# Surrogate-model predictions for possibly hypothetical materials

OAgIn<sub>4</sub> [R-3]
functional: ML-r2SCAN
ΔH<sub>f</sub>: -0.4 eV atom⁻¹

CuCd<sub>2</sub>InSe<sub>4</sub> [I-42m], V<sub>In</sub> defect, in the growth that favours it most
functional: ML-r2SCAN+rVV10 with HSE06 band edges
remark: further charges may be stable
midgap formation energy: 2.3 eV

Hf<sub>24</sub>SnGe<sub>7</sub>O<sub>64</sub> [P-42m]
functional: ML-HSE06
predicted E<sub>gap</sub>: 6.1 eV

Cr<sub>2</sub>Te<sub>2</sub>Se [C2/m]
functional: ML-r2SCAN
bulk modulus B<sub>0</sub>: 52 GPa

1L WSSe (Se side down) in contact with tantalum nitride (100)
functional: ML-r2SCAN+rVV10
rigid work of separation: 1.0 J/m2

Ba2AlGa3 [P63/mmc]
functional: ML-r2SCAN
ΔH<sub>f</sub>: -0.4 eV atom⁻¹

Co<sub>5</sub>Ga [Cmmm], (Co_Ga + Ga_Co) defect complex, charge: 0
functional: ML-r2SCAN
site-exchange energy for two neighboring atoms: 0.0 eV

BaPdInF7 [C2/c], at 300 K
functional: ML-r2SCAN+U
lattice contribution to thermal conductivity in the isotopically pure limit: 1.2 W/(m·K)

LiSi<sub>2</sub>Ge(101) [P4<sub>2</sub>/nmc]
functional: ML-PBEsol
surface formation energy: 0.9 J/m2

SmHfZr<sub>4</sub>GeVO<sub>16</sub> [P1]
functional: ML-r2SCAN
lattice contribution to the thermal conductivity at 300 K (directional average, single isotope per element, r2SCAN + BTE): 1.9 W/(m·K)

KMn<sub>2</sub>Cl<sub>6</sub> [C2]
functional: ML-r2SCAN+U+rVV10
predicted E<sub>gap</sub>: 0.4 eV

Cs2MgBr4 [I4/mmm], (001) surface
functional: ML-r2SCAN
ionization energy: 5.8 eV

cubic silicon(110)/rhombohedral Te<sub>4</sub>O<sub>9</sub>(0001) stack
functional: ML-r2SCAN+rVV10 with HSE06 band edges
VBO (Si relative to Te<sub>4</sub>O<sub>9</sub>): 2.4 eV

Ta<sub>4</sub>MoS<sub>10</sub>(170) [Cmcm]
functional: ML-r2SCAN+rVV10
surface formation energy: 0.5 J/m2

Mg3Al2Se6 [R3], at 300 K
functional: ML-r2SCAN+rVV10
lattice contribution to thermal conductivity in the isotopically pure limit: 5 W/(m·K)

C<sub>10</sub>H<sub>13</sub>N<sub>3</sub>O<sub>7</sub> [P2<sub>1</sub>]
functional: ML-r2SCAN+rVV10
ΔH<sub>f</sub>: -0.4 eV atom⁻¹